Predictions of a model fitted to DFT for real and hypothetical materials (not simulated directly).

RbHoS<sub>2</sub>(10-14) [R-3m] on a LaFeO<sub>3</sub>(100) [Pnma] substrate was studied in ML-r2SCAN+rVV10 with HSE06 band edges (remark: 4f levels left out), where its conduction offset (film less substrate) equals 0.72 eV.

MgSb<sub>2</sub>O<sub>6</sub>(100) [P4<sub>2</sub>/mnm] on an AlInAs<sub>2</sub>(100) [P-4m2] [zincblende (110)] substrate was studied in ML-r2SCAN+rVV10 with HSE06 band edges, where its conduction offset (film less substrate) equals -1.00 eV.

Within ML-r2SCAN+rVV10 with HSE06 band edges, Pa-3 RuTe2(111) on R-3c Al2O3(01-12) is found to have a conduction offset (film less substrate) of -4.84 eV.

Within ML-r2SCAN+rVV10 with HSE06 band edges, BaF<sub>2</sub>(111) [Fm-3m] on a Sb<sub>2</sub>Se<sub>3</sub>(100) [Pnma] substrate is found to have a conduction offset (film less substrate) of 3.74 eV.

Within ML-r2SCAN+rVV10 with HSE06 band edges, LiF(100) [Fm-3m] on a GaS(0001) [P6<sub>3</sub>/mmc] substrate is found to have a conduction offset (film less substrate) of 5.67 eV.

Within ML-r2SCAN+rVV10 with HSE06 band edges, RbHoSe<sub>2</sub>(0001) [R-3m] on a HfSe<sub>3</sub>(001) [P2<sub>1</sub>/m] substrate (remark: 4f levels left out) is found to have a conduction offset (film less substrate) of 2.22 eV.

Within ML-r2SCAN+rVV10 with HSE06 band edges, CdTe(100) [F-43m] on an YOF(0001) [R-3m] substrate is found to have a conduction offset (film less substrate) of -2.61 eV.

Within ML-r2SCAN+rVV10 with HSE06 band edges, CaF<sub>2</sub>(111) [Fm-3m] on a LaCuOS(101) [P4/nmm] substrate, fit 2 is found to have a conduction offset (film less substrate) of 1.39 eV.

YF<sub>3</sub>(010) [Pnma] on a CsHgF<sub>3</sub>(100) [Pm-3m] substrate was studied in ML-r2SCAN+rVV10 with HSE06 band edges, where its conduction offset (film less substrate) equals 5.47 eV.

Fm-3m MgO(100) on Ibam Ba2ZnSb2(010) was studied in ML-r2SCAN+rVV10 with HSE06 band edges, where its conduction offset (film less substrate) equals 2.85 eV.

TiO<sub>2</sub>(112) [I4<sub>1</sub>/amd] on a Sr<sub>2</sub>Si(001) [Pnma] substrate was studied in ML-r2SCAN+rVV10 with HSE06 band edges, where its conduction offset (film less substrate) equals -0.51 eV.

BaCu<sub>2</sub>S<sub>2</sub>(100) [Pnma] on a CdSiAs<sub>2</sub>(110) [I-42d] substrate was studied in ML-r2SCAN+rVV10 with HSE06 band edges, where its conduction offset (film less substrate) equals 0.55 eV.

Within ML-r2SCAN+rVV10 with HSE06 band edges, RuSi(100) [P2<sub>1</sub>3] on a Ba<sub>2</sub>ZnN<sub>2</sub>(001) [I4/mmm] substrate is found to have a conduction offset (film less substrate) of -0.05 eV.

Sb<sub>2</sub>Te<sub>3</sub>(0001) [R-3m] on a DyCl<sub>3</sub>(001) [Cmcm] substrate was studied in ML-r2SCAN+rVV10 with HSE06 band edges (remark: 4f levels left out), where its conduction offset (film less substrate) equals -0.61 eV.

ScAlN<sub>2</sub>(010) [Pmc2<sub>1</sub>] [wurtzite (10-10)] on an AgGaTe<sub>2</sub>(110) [I-42d] substrate was studied in ML-r2SCAN+rVV10 with HSE06 band edges, where its conduction offset (film less substrate) equals 1.81 eV.

Ca<sub>4</sub>P<sub>2</sub>O(001) [I4/mmm] on a BN(100) [F-43m] substrate was studied in ML-r2SCAN+rVV10 with HSE06 band edges, where its conduction offset (film less substrate) equals -2.73 eV.